Learned estimates of DFT results for real and hypothetical materials (not first-principles results):

ML-r2SCAN+rVV10 with HSE06 band edges run on InBiSe₃ (space group R3m, rhombohedral), lead dopant on a bismuth site (remark: further charges may be stable) finished: ε(0/-) − Ev = 0.01 eV
ML-HSE06 hybrid DFT run on CdS (space group P6₃mc, hexagonal), lithium dopant on a cadmium site (remark: further charges may be stable) finished: ε(0/-) − Ev = 0.22 eV
ML-r2SCAN with HSE06 band edges run on Bi₂Sr₂O₅ (space group P2₁/m, monoclinic), fluorine dopant on an oxygen site (remark: further charges may be stable) finished: ε(0/-) − Ev = 2.87 eV
ML-HSE06 hybrid DFT run on ScCuBaTe₂Se (space group Cmcm, orthorhombic), chromium dopant on a scandium site (remark: further charges may be stable) finished: ε(0/-) − Ev = 0.48 eV